| Formula | Method | Remark | Result |
|---|---|---|---|
| Mn3Zr on amorphous HfO2 with 4.5 O/nm² between them | ML-r2SCAN meta-GGA | a learned potential made the glass | unrelaxed W_sep 3.5 J m⁻² |
| amorphous Al52Zr32Hf16 oxide | ML-r²SCAN+rVV10 | a learned potential made the glass | Young's modulus of elasticity 148 GPa |